Estimated by a model fitted to DFT

Crystal; Space group; Case; Functional; Remark; Result
hafnon, HfSiO4; -; Fe at a site normally held by Hf next to one Re atom in place of a host Hf atom; ML-HSE06; -; energy gain upon Fe_Hf(0) + Re_Hf(+3) → Fe_Hf–Re_Hf(+3) -0.29 eV
LiTaO3; -; interstitial Na carrying total charge +1, rhombohedral; ML-predicted HSE06; -; migration barrier 1.63 eV
wurtzite GaN; P63mc; F_N-Ga_i complex; ML-HSE06; -; binding energy (positive if they attract) (F_N(0) + Ga_i(+1) → F_N–Ga_i(+1)) 1.75 eV
ZnTe; F-43m; hafnium on the zinc site beside a C_Te substitution; estimated HSE06; -; binding energy when E_F lies at mid-gap 1.67 eV
corundum (Al2O3); -; Ba on Al's site next to Si on Al's site; estimated HSE06; shallow levels aren't counted; +3/+2 transition level relative to the CBM (downward) 8.09 eV
rutile SnO2; -; Li_Sn-Si_Sn pair; ML-estimated HSE06; -; reaction energy gain for Li_Sn(-1) + Si_Sn(0) → Li_Sn–Si_Sn(-1) 0.94 eV
4H-SiC; -; Lu_Si-N_C complex; surrogate HSE06; -; binding energy in the neutral charge state 3.91 eV
fluorite CaF2; -; Si on Ca's site next to interstitial F; surrogate HSE06; -; binding energy (positive if they attract) (between neutral defects) 5.01 eV
alpha-quartz SiO2; P3221; P-on-O substitution with a single Na atom replacing Si as its nearest neighbour; surrogate HSE06; -; reaction energy gain for Na_Si(+1) + P_O(+2) → Na_Si–P_O(+3) 8.94 eV
bixbyite In2O3; -; cadmium atom occupying an indium site paired with nitrogen at an oxygen site; ML-predicted HSE06; shallow levels aren't counted; ε(+4/+3) − E_V 0.84 eV
Ga2O3; -; Au atom at an interstitial site with charge -1, β-phase; surrogate r2SCAN; -; migration barrier 0.81 eV
monoclinic HfO2; P21/c; single O interstitial as a nearest neighbour of a single Y atom replacing Hf; ML-estimated HSE06; shallow levels aren't counted; transition level above valence band (+1/0) 1.2 eV
diamond; -; empty C lattice site and the N_i defect side by side; ML-HSE06; -; charge-neutral pair binding energy 6.55 eV
ZrSiO4; I41/amd; interstitial Ta carrying total charge 0, zircon-type; ML-HSE06; -; activation energy for migration 0.69 eV
bixbyite Sc2O3; -; fluorine atom occupying an oxygen site beside beryllium substituting for scandium; ML-predicted HSE06; -; charge-neutral pair binding energy 5.04 eV
crystalline InGaZnO4, with Ga and Zn ordered in rows; -; nearest-neighbor pair of tungsten in place of one zinc atom and scandium on the gallium site; ML-HSE06; shallow levels aren't counted; ε(+2/+1) − E_V 2.69 eV
GaP; -; Be(Ga) diffusing via V(Ga) with charge -4, zinc-blende; ML-r2SCAN; -; migration barrier 2.08 eV
diamond-cubic Ge; -; complex of F in place of one Ge atom and a Cl interstitial; estimated HSE06; -; charge-conserving binding energy for F_Ge(0) + Cl_i(+1) → F_Ge–Cl_i(+1) 2 eV
InGaAs2; P-4m2; +1 state of the interstitial Bi atom, ordered zinc-blende; estimated r2SCAN; -; activation energy for migration 0.82 eV
hexagonal La2O3; P-3m1; selenium on the oxygen site beside phosphorus at a lanthanum site; estimated HSE06; shallow levels aren't counted; +4/+2 ionization level above the VBM 1.48 eV
wurtzite AlN; -; Fe substituting for Al paired with an Y atom occupying an Al site; ML-predicted HSE06; shallow levels aren't counted; transition level above valence band (+1/0) 0.55 eV
GaSb; F-43m; interstitial Co diffusion, zinc-blende, charge 0; estimated r2SCAN; -; kinetic barrier to long-range diffusion 0.27 eV
WSe2; P63/mmc; migration of interstitial Cr, bulk 2H, charge 0; surrogate r2SCAN; -; energy barrier for diffusion (excluding formation) 0.98 eV
baddeleyite (ZrO2); -; substitutional Nb on the Zr sublattice beside an In atom occupying a Zr site; estimated HSE06; -; energy gain upon In_Zr(-1) + Nb_Zr(-1) → In_Zr–Nb_Zr(-2) -0.13 eV
wurtzite BeO; P63mc; Zn on Be's site next to Zr on Be's site; ML-HSE06; -; energy released by the reaction Zn_Be(0) + Zr_Be(0) → Zn_Be–Zr_Be(0) 0.69 eV
Cu2O; Pn-3m; S substituting for O as a nearest neighbour of an interstitial Be atom; estimated HSE06; shallow levels aren't counted; transition level above valence band (+1/0) 1.39 eV
BAs; -; H atom at an interstitial site carrying total charge +1, zinc-blende; ML-predicted r2SCAN; -; hopping barrier for long-range diffusion 0.59 eV
anatase TiO2; -; complex of an Ag atom occupying a Ti site and a H_i interstitial; ML-HSE06; shallow levels aren't counted; ε(+2/+1) − E_V 0.64 eV
silicon; -; silicon vacancy next to a Na_i interstitial; ML-HSE06; -; pair binding energy for a Fermi level at the valence band's top 0.29 eV
alpha-SnO; P4/nmm; interstitial Cr and one Sn atom in place of a host O atom on neighbouring sites; estimated HSE06; -; binding energy (positive if they attract) (Sn_O(+2) + Cr_i(+1) → Sn_O–Cr_i(+3)) 0.58 eV
BN; -; mobile interstitial Sr [+2], hexagonal; ML-predicted r2SCAN; -; migration barrier 0.5 eV
GaAs; F-43m; Fe_int, q = +2, zinc-blende; ML-predicted HSE06; -; migration enthalpy 0.61 eV